Estimated by a model fitted to DFT

ML-estimated HSE06 gives a defect pair of a Lu-on-Hf substitution and Be in an interstitial position (Lu<sub>Hf</sub>–Be<sub>i</sub>) in monoclinic HfO<sub>2</sub> (No. 14) an E<sub>b</sub> (> 0 is attractive) for Lu<sub>Hf</sub><sup>-1</sup> + Be<sub>i</sub><sup>+2</sup> -> (Lu<sub>Hf</sub>–Be<sub>i</sub>)<sup>+1</sup> of 0.67 eV.
surrogate HSE06 predicts that a defect pair of a B-on-Ge substitution and a S-on-Ge substitution (BGe–SGe) in zinc-blende Si<sub>0.5</sub>Ge<sub>0.5</sub> (No. 216) (an ordered alloy) has an E<sub>b</sub> (> 0 is attractive) for E<sub>F</sub> = E<sub>v</sub> + E<sub>g</sub>/2 of 0.46 eV.
ML-predicted HSE06 predicts that a defect pair of a Cd-on-Ga substitution and a Si-on-Ga substitution (CdGa–SiGa) in beta-Ga<sub>2</sub>O<sub>3</sub> (No. 12) has an E<sub>b</sub> (> 0 is attractive) for Cd<sub>Ga</sub><sup>-1</sup> + Si<sub>Ga</sub><sup>+1</sup> -> (Cd<sub>Ga</sub>–Si<sub>Ga</sub>)<sup>0</sup> of 0.57 eV.
ML-estimated HSE06 gives a defect pair of a Fe-on-Ga substitution and a Hf-on-Ga substitution (FeGa–HfGa) in α-GaN an E<sub>b</sub> (> 0 is attractive) for p-type limit, E<sub>F</sub> = E<sub>v</sub> of 0.09 eV.
surrogate HSE06 predicts that a defect pair of a Zr-on-Al substitution and Co in an interstitial position (Zr<sub>Al</sub>–Co<sub>i</sub>) in 2H-AlN has an E<sub>b</sub> (> 0 is attractive) for Zr<sub>Al</sub><sup>0</sup> + Co<sub>i</sub><sup>-1</sup> -> (Zr<sub>Al</sub>–Co<sub>i</sub>)<sup>-1</sup> of 1.35 eV.
ML-predicted HSE06 predicts that a defect pair of Fe in an interstitial position and Mn in an interstitial position (Fe<sub>i</sub>–Mn<sub>i</sub>) in monoclinic ZrO<sub>2</sub> (No. 14) (remark: shallow levels aren't counted) has a trap depth E<sub>c</sub> − E<sub>t</sub> (+1/0) of 1.43 eV.
estimated HSE06 predicts that a defect pair of a Lu-on-Si substitution and a vacancy on the C sublattice (LuSi–VC) in 3C-SiC (No. 216) has an E<sub>b</sub> (> 0 is attractive) for Lu<sub>Si</sub><sup>-1</sup> + V<sub>C</sub><sup>0</sup> -> (Lu<sub>Si</sub>–V<sub>C</sub>)<sup>-1</sup> of 2.96 eV.
surrogate r2SCAN predicts that Co migration by the interstitial mechanism in Al2O3 (C2/m) (θ-phase, charge +2) has a migration barrier of 0.46 eV.
ML-predicted HSE06 predicts that a defect pair of a Sn-on-Ge substitution and a Zr-on-Ge substitution (SnGe–ZrGe) in rutile GeO<sub>2</sub> (No. 136) has an E<sub>b</sub> (> 0 is attractive) for neutral defects of -0.01 eV.
surrogate HSE06 gives a defect pair of a F-on-P substitution and an O-on-P substitution (FP–OP) in ZB InP an E<sub>b</sub> (> 0 is attractive) for F<sub>P</sub><sup>0</sup> + O<sub>P</sub><sup>+1</sup> -> (F<sub>P</sub>–O<sub>P</sub>)<sup>+1</sup> of 0.76 eV.
ML-HSE06 gives a defect pair of a Ti-on-Si substitution and Cu in an interstitial position (Ti<sub>Si</sub>–Cu<sub>i</sub>) in sinoite (Si<sub>2</sub>N<sub>2</sub>O) (remark: shallow levels aren't counted) a trap level E<sub>t</sub> − E<sub>v</sub> (+2/+1) of 0.62 eV.
ML-predicted HSE06 predicts that a defect pair of a B-on-Mo substitution and a vacancy on the S sublattice (BMo–VS) in molybdenite (MoS<sub>2</sub>) (No. 194) has an E<sub>b</sub> (> 0 is attractive) for neutral defects of 1.46 eV.